# Output of a DFT surrogate for materials that may not exist (not simulated directly)

Within ML-r²SCAN+rVV10, an Au(001)/Ca-ended CaTiO$_3$(010) stack (remark: this method failed a lab check) is found to have a reversible work per unit area to separate the interface into two free surfaces of 0.85 J m-2.